Surrogate-model predictions

formula  method  remark  work of separation W_sep [J m-2]
cubic Fe(110)/hexagonal Hf5Ge3(10-10) interface  estimated r2SCAN+rVV10  -  4.2
orthorhombic WP2(010)/orthorhombic NbB(010) interface  estimated r2SCAN+rVV10  -  3.8
I4/m Nb5Se4(100) on P42/nmc ZrO2(101)  estimated r2SCAN+rVV10  this method failed a lab check: work of separation  0.6
cubic HfW2(111)/3C-Ag(111) interface  estimated r2SCAN+rVV10  -  3.2
R-3c Ni3C(01-12) on Pnma SnSe(100)  estimated r2SCAN+rVV10  this method failed a lab check: work of separation  2.3
hexagonal Tc(10-10)/cubic ScNiBi(110) interface  estimated r2SCAN+rVV10  this method failed a lab check: work of separation  3.1
anti-Ruddlesden-Popper Na4OI2(001)/cubic GaSb(110) interface  estimated r2SCAN+rVV10  -  0.2
B2 LiTl(110)/orthorhombic ScGe2(021) interface  estimated r2SCAN+rVV10  -  1.4
α-cristobalite-type SiO2(101)–Nb(110) interface  estimated r2SCAN+rVV10  this method failed a lab check: a work of adhesion's change between two substrates  0.7
hexagonal YSF(0001)/cubic Ge(111) interface  estimated r2SCAN+rVV10  -  0.7
orthorhombic NiSi(001)/tetragonal Pt3Ge(211) interface  estimated r2SCAN+rVV10  -  3.7
I4/mmm Y2BiO2(101) on P42/nmc Nb4O5(100)  estimated r2SCAN+rVV10  -  2.5
R-3m Bi3Se4(0001) on Pm-3m NdZn(110)  estimated r2SCAN+rVV10  -  2.1
tetragonal FeNi(100)/orthorhombic BaPd(111) interface  estimated r2SCAN+rVV10  -  2.3
tetragonal Fe2B(101)/cubic YPt3(100) interface  estimated r2SCAN+rVV10  -  4
Pm-3m NiAl(110) on Cmcm HfTe5(010)  estimated r2SCAN+rVV10  -  0.7
FeB-type TiB(001)/cubic Ir3Ge7(100) interface  estimated r2SCAN+rVV10  -  3.4
Fd-3m Ge(100) on Fm-3m RbBr(110)  estimated r2SCAN+rVV10  -  0.4
hexagonal Ru7B3(0001)/hexagonal Ti(10-10) interface  estimated r2SCAN+rVV10  -  6.1
hexagonal Nb3Te4(10-10)/orthorhombic GeS(001) interface  estimated r2SCAN+rVV10  this method failed a lab check: work of separation  0.9
3C-Ag(111)/CrSi2-type TaGe2(0001) interface  estimated r2SCAN+rVV10  -  2.2
fcc Cu(110)/monoclinic As2S3(010) interface  estimated r2SCAN+rVV10  this method failed a lab check: work of separation  1.1
P-3m1 Ge2Sb2Te5(0001) on Pbca HfO2(010)  estimated r2SCAN+rVV10  -  0.4
P42/mnm CoF2(101) on Pnma BeAl2O4(100)  estimated r2SCAN+rVV10  -  1.8
tetragonal CuAu(001)/δ-TaNi3(010) interface  estimated r2SCAN+rVV10  -  4.3
P63/mcm Y5Ge3(10-10) on Fm-3m Al(111)  estimated r2SCAN+rVV10  -  2.2
cubic LaCd(111)/B2 NdCd(111) interface  estimated r2SCAN+rVV10  -  2.5
cubic Mo3Ge(100)/tetragonal AgTaF6(001) interface  estimated r2SCAN+rVV10  this method failed a lab check: work of separation  1.6
rhombohedral Pt3Te4(0001)/tetragonal PtS(101) interface  estimated r2SCAN+rVV10  this method failed a lab check: work of separation  0.7
Ni(001) on VB(111) (CrB structure)  estimated r2SCAN+rVV10  this method has passed no lab check, and failed one on pairs that react  4.9
Pm-3m NdCd(110) on Fm-3m Pt(110)  estimated r2SCAN+rVV10  -  4.6
orthorhombic ScGe2(001)/cubic YB12(100) interface  estimated r2SCAN+rVV10  -  2.4